Surrogate-model predictions

ML-r²SCAN+rVV10 run on Cmcm TaB(010) on Fm-3m NdSb(100) finished: ideal work of separation (W_sep) = 2.92 J/m2
ML-r²SCAN+rVV10 run on orthorhombic Ni3B(010) with a cubic PtIn2(111) overlayer finished: ideal work of separation (W_sep) = 2.81 J/m2